Estimates, from a fitted model

"tetragonal NbTi2SbO8 (P42/mnm)","ML-estimated shear modulus","53 GPa"
"Mn4HoGe8","ML-estimated shear modulus","74 GPa"
"Re3B4","ML-estimated shear modulus","189 GPa"